Estimates, from a fitted model

Columns: ML-estimated band gap E_g [eV]; ML-estimated Debye characteristic temperature [K]; ML-estimated bulk modulus [GPa]; ML-estimated thermal conductivity [W/m·K]
AgSbEuS₃ is 1.54 205 38.7 0.63
SbO₂F is 3.57 399 64 11.1
KCaB5O9 is 4.85 478 42.8 3.23
LiNbCl2 [R-3m] is 1.21 275 40.7 3.70
Zn0.1Ga0.9Sb0.95Te0.05 is 0.77 263 56 8.0
Fe₃Te₂IBr is 1.42 150 21.7 1.20
Al₀.₁₂In₀.₂₂₈Ga₀.₁₅₂B₀.₅P is 1.80 506 108 12.4
Ag₀.₁₉₅K₀.₄₅₅Sb₀.₄₅F₂ [#166] is 4.43 215 25.9 0.58
EuZn₀.₅Hg₀.₅SnS₄ [#40] is 2.14 219 41.3 0.96
Bi1.58In0.42Se3 is 0.58 168 42.6 0.55
FeZnW3O8 is 1.24 394 179 3.96
CdAg₂(AsS₃)₂ is 2.02 194 31.5 0.56
BInSb₂ is 0.53 258 69 8.4
Cu₃NaS₆Sn₂ is 1.37 273 56 1.44
MgAl₂Se₄ [#62] is 3.33 285 53 1.94
BaZrWO₅F₂ is 3.72 310 67 1.51
HfSe₁.₉S₀.₁ [#164] is 1.21 195 36.3 4.29
K₆ZnS₃.₆Se₀.₄ [#186] is 3.01 243 24.7 1.36
Ca₂TiNbO₃F₇ is 4.20 408 70 1.34
GeO is 1.97 380 39.6 6.4
La0.9Y0.1Cd3P3 is 0.75 268 60 2.33
Hg₂P₄SiSn is 1.23 280 80 2.40
CsKS [#62] is 3.32 165 18.6 0.84
Na₂CoS₂ is 1.86 283 34.7 2.38
BaGa₂Sn₀.₀₈Ge₀.₉₂S₆ is 3.25 273 42.0 0.91
RbTb₅B₂Cl₁₀ is 1.91 209 32.2 0.83
KSbBe [#129] is 1.29 279 31.3 8.0
LaAgSeO is 2.34 253 73 1.76
TlOsCl3 is 1.74 145 24.7 0.91
In₂FeS₃.₇₅Se₀.₂₅ is 1.37 256 54 2.08
CeO3P is 2.95 405 103 3.04
Na₀.₅Si₀.₇Ge₀.₃Pb₁.₇₅S₄ is 2.20 200 32.4 0.55